Neither calculated nor measured, every value below is a machine-learned model's estimate of what the named method would find. Some random noise has been added.

When the chromium interstitial held at a vacancy decorated with one S on adjacent substitutional sites in Si (remark: all defects neutral) is treated with ML-hybrid DFT (HSE06), the binding energy of the added interstitial is 3.06 eV.
In the case of aluminum at an interstitial site held at the In4V complex in diamond cubic Si (Fd-3m), the sequential binding energy (energy with which the preformed neutral cluster holds one further neutral interstitial) from ML-hybrid DFT (HSE06) is about 1.1 eV.
ML-hybrid DFT (HSE06) puts the binding energy (positive if they attract) (between neutral defects) for a F substitutional next to interstitial vanadium in diamond cubic elemental silicon (Fd-3m) at 2.87 eV.
In the ML-hybrid DFT (HSE06) description of the vacancy-centred NIn3V cluster in diamond-cubic Ge (Fd-3m, cubic), the full dissociation energy (cost of separating the cluster into a vacancy and individual dopants, all neutral) is 4.5 eV.
The ML-hybrid DFT (HSE06) functional places the sequential binding energy (energy with which the preformed neutral cluster holds one further neutral interstitial) for a single chromium interstitial attached to a vacancy whose nearest neighbours include one Bi in α-Ge at 2.6 eV.
For the full dissociation energy (cost of separating the cluster into a vacancy and individual dopants, all neutral) of the vacancy-dopant cluster B2S2V in diamond-cubic Ge (Fd-3m), ML-hybrid DFT (HSE06) yields 5.0 eV.
Entry for diamond-cubic Ge (Fd-3m) containing an extra fluorine atom between lattice sites attached to the vacancy-centred Sn2V cluster: ML-hybrid DFT (HSE06) incremental binding energy (separate cluster and interstitial minus the combined complex, all neutral) = 1.7 eV.
For a system consisting of diamond cubic Si (Fd-3m) containing a single vanadium interstitial attached to a vacancy decorated with two As on adjacent substitutional sites, the ML-hybrid DFT (HSE06) interstitial trapping energy (energy before capture minus energy after, neutral charge states throughout) is about 2.70 eV.
With exchange and correlation described by ML-hybrid DFT (HSE06), the total neutral-cluster binding energy for a single Be4V defect in elemental silicon-I is 5.69 eV.
Estimated binding energy (positive if they attract) (between neutral defects) for the complex formed by As on a lattice site and Cd on a lattice site in diamond-cubic Ge (No. 227) (ML-hybrid DFT (HSE06)): 1.23 eV.
Applied to a Zr dopant on a Si site complexed with a Pt dopant on a Ge site in zinc-blende Si0.5Ge0.5 (ordered mixed crystal), ML-hybrid DFT (HSE06) gives the E_bind for neutral pair from neutral constituents (positive means attraction) as 1.5 eV.
Within ML-hybrid DFT (HSE06), the interstitial trapping energy for diamond-cubic Ge (Fd-3m) containing an interstitial carbon atom attached to the vacancy-centred SeV cluster (remark: all defects neutral) comes to 3.5 eV.
According to ML-hybrid DFT (HSE06), the total binding energy (fully separated minus clustered, neutral charge states throughout) for a vacancy with two B and two Al on neighbouring lattice sites in diamond-cubic Ge (Fd-3m) equals 0.97 eV.
ML-hybrid DFT (HSE06) puts the interstitial binding energy (relative to the existing neutral cluster and a distant neutral interstitial, positive if bound) for a cluster of one Te substituted next to a vacancy in diamond cubic Si (Fd-3m) after capturing interstitial gold at about 5.06 eV.
Entry for the dopant-decorated vacancy SeIn2V in diamond cubic silicon (remark: all defects neutral): ML-hybrid DFT (HSE06) total binding energy = 6.2 eV.
Method: ML-hybrid DFT (HSE06); property: pairing energy for neutral defects (isolated defects minus complex); structure: a defect pair of the lithium interstitial and a ruthenium substitutional on germanium in zinc-blende Si<sub>0.5</sub>Ge<sub>0.5</sub> (ordered arrangement of the alloy atoms); value: 1.2 eV.
